# Surrogate-model predictions for possibly hypothetical materials

compound	symmetry	case	functional	remark	result
PbSr5P2	#140	(110) facet	ML-r2SCAN meta-GGA	-	work function 2.20 eV
TiN (001)/NaTaO3 (120) (orthorhombic perovskite type) interface	-	-	ML-r2SCAN+rVV10	this method failed a lab check	work of separation 0.91 J/m²